| Compound | Space group | Case | Functional | Remark | Result |
|---|---|---|---|---|---|
| Hf7Ga7BiSb7As | No. 129 | (001) face | an ML model of the study of adsorption in HSE06 (starting from r2SCAN's structures) | - | adsorption energy of OH by HSE06 0.30 eV |
| LaZr2SeTe2 | No. 166 | - | ML-r2SCAN | - | bulk modulus 82 GPa |
| As2S3(010) (P21/c) on Bi2O2Se(103) (I4/mmm) | - | - | ML-r2SCAN+rVV10 | this method failed a lab check | work of separation 0.38 J/m² |
| ordered Mg0.25Hg0.25Zn0.5S | No. 121 | substitutional Li on the Hg site | ML-HSE06 | further charges may be stable | transition level above valence band (0/-1) 0.25 eV |
| Te-B-Sn-O glass (cation ratio Te:B:Sn = 48:34:18) | - | - | ML-r2SCAN+rVV10 | a learned potential made the glass | density 4.85 g/cm³ |
| two-layer Nb2CS2 | - | - | ML-r2SCAN+rVV10 | this method failed a lab check | work of separation 0.384 J/m² |
| Cs4Zn3Cl10 | No. 64 | (010) face, from the bulk band edges | ML-HSE06 | - | ionization energy 7.06 eV |
| Mg6BeCrO8 | No. 25 | - | ML-r2SCAN+U | - | electron effective mass 2.09 electron masses |
| LiNiS2 | No. 12 | - | ML-r2SCAN+U and HSE06 | - | electronic permittivity 10.5 |
| PbTiO3/KNb0.5Sb0.5O3 heterojunction, coherently strained to (001)-oriented PrScO3 | - | - | an ML model of a dielectric-dependent hybrid+SOC | this method failed a lab check | electron barrier from the first layer into the second 0.57 eV |
| LiSb4Te7 | No. 164 | - | ML-r2SCAN+rVV10 | - | shear modulus 17.3 GPa |
| BeTiO3 | R-3c | - | ML-r2SCAN+rVV10, averaged at 300 K | - | mean hole mass 1.70 mₑ |